| Crystal | Symmetry | System | Functional | Remark | Result |
|---|---|---|---|---|---|
| single-layer ZrNCl on an As(0001) electrode | - | - | ML-r²SCAN+rVV10 with HSE06 band edges | this method failed a lab check | barrier height Φ<sub>Bn</sub> 0.25 eV |
| Al<sub>6</sub>Cr<sub>3</sub>Cu<sub>2</sub>Au | P4/mmm | - | ML-r2SCAN | - | estimated band gap 0.00 eV |
| Hf<sub>2</sub>Se<sub>5</sub> | P2<sub>1</sub>/m | - | ML-r²SCAN and HSE06 | - | static relative permittivity 14.3 |
| ZnGaAlS<sub>4</sub> | I-4 | (1 0 0) face | ML-r2SCAN | - | ionization potential 6.63 eV |
| Cu13Au2 | P-1 | (1-10) surface | ML-RPBE | - | DFT-RPBE adsorption energy E<sub>ads</sub> of H -0.12 eV |
| PaSbS<sub>4</sub> | C2/m | (1 0 0) face, from the bulk band edges | ML-r2SCAN | - | ionization potential 5.90 eV |
| La4Al3O10 | I4/mmm | - | ML-r2SCAN | - | incompressibility 195 GPa |
| W<sub>3</sub>In/a-ZrO<sub>2</sub> interface | - | - | ML-r2SCAN | a learned potential made the glass | unrelaxed W<sub>sep</sub> 0.99 J m-2 |
| crystalline Ta<sub>3</sub>YN<sub>4</sub>/a-Al<sub>2</sub>O<sub>3</sub> interface, with 2 interfacial O atoms per nm² | - | - | ML-r2SCAN | a learned potential made the glass | unrelaxed W<sub>sep</sub> 2.44 J m-2 |
| In<sub>2</sub>PBr<sub>2</sub> bilayer | - | - | ML-r²SCAN+rVV10 | this method failed a lab check | work of separation W<sub>sep</sub> 0.224 J m-2 |
| Mg35Zr16Al14Ru | R-3 | (01-12) surface | ML-r2SCAN | - | workfunction 3.60 eV |
| amorphous SiO<sub>2</sub>–HfO<sub>2</sub> dielectric stack incorporating a layer of B–Pm–O with cation fractions of 50% B and 50% Pm | - | - | ML-r2SCAN | a learned potential made the glass; this method failed a lab check; the HfO2 is largely crystalline | Vth change -0.371 V |
| neodymium chromite | Pnma | - | ML-r²SCAN+rVV10 | - | E<sub>form</sub> -3.21 eV per atom |
| Ba2LaO4 | Pbam | neutral La vacancy, La-rich | ML-r2SCAN | - | energy of formation 11.77 eV |
| BaBeV<sub>2</sub>O<sub>7</sub> | C2/c | vanadium-site Ti | ML-DD-RSH-CAM | further charges may be stable | (0/1+) level relative to the valence band maximum 2.28 eV |
| K2InMoF6 | P-42m | - | ML-HSE06 | - | high-frequency dielectric constant 2.54 |
| KCuRuF6 | C2 | (001) surface, from the bulk band edges | ML-HSE06 | - | ionization potential 5.42 eV |
| As<sub>28</sub>Ge<sub>21</sub>In<sub>14</sub>Se<sub>37</sub> glass | - | - | ML-r²SCAN with HSE06's shift | a learned potential made the glass; this method failed a lab check | estimated E<sub>Tauc</sub> 0.88 eV |
| Sb2PS2 | C2/m | P vacancy, in the growth that favours it most | ML-r²SCAN+rVV10 with HSE06 band edges | further charges may be stable | formation energy ΔE<sub>f</sub> with the Fermi level at the center of the bandgap 1.17 eV |
| Sn<sub>4</sub>P | R-3m | neutral Sn vacancy, Sn-rich chemical potentials | ML-r2SCAN | - | energy of formation 0.82 eV |
| NiRh<sub>4</sub>Pt<sub>5</sub> | Pmmm | (0 1 1) face | ML-RPBE | - | DFT-RPBE adsorption energy E<sub>ads</sub> of H -0.41 eV |
| Ca<sub>2</sub>Mg<sub>2</sub>Zr<sub>8</sub>NbN<sub>15</sub> | Cmcm | - | ML-r²SCAN+rVV10 | - | estimated band gap 0.61 eV |
| Na<sub>2</sub>CsYI<sub>6</sub> | R3 | - | ML-r²SCAN+rVV10 | - | CBM effective mass 5.2 m0 |
| PtSn<sub>4</sub> on an AlN(000-1) substrate | - | - | ML-r²SCAN with HSE06 band edges | this method failed a lab check | barrier height Φ<sub>Bn</sub> 2.94 eV |